| Compound | Functional | Remark | Ideal work of separation [J/m2] |
|---|---|---|---|
| I4/mmm K2HgO2(001) on top of P63mc AlN(11-20) | ML-r2SCAN+rVV10 | this method failed a lab check | 0.83 |